- YMnPd₄Al₂ [P-6m2]: ML-DFT-r2SCAN reflectivity at 633 nm 56 %
- Ba₂Cu₃Si₅ [Ibam]: ML-DFT-r2SCAN reflectivity at 633 nm 49 %
- MgLa3N4 [Pm-3m]: ML-DFT-r2SCAN reflectivity at 633 nm 19 %
- Ca2PtZn3Ga4 [P-4m2]: ML-DFT-r2SCAN reflectivity at 633 nm 69 %
- Sc₂MoC₃ [Pmmm]: ML-DFT-r2SCAN reflectivity at 633 nm 44 %
- Y₆Ga₃Cu₄S₁₁ [C2/m]: ML-DFT-r2SCAN reflectivity at 633 nm 29 %
- Rh₂Pt₈Sn [C2/m]: ML-DFT-r2SCAN reflectivity at 633 nm 73 %
- Sr₃Cu₈Ag [P3m1]: ML-DFT-r2SCAN reflectivity at 633 nm 61 %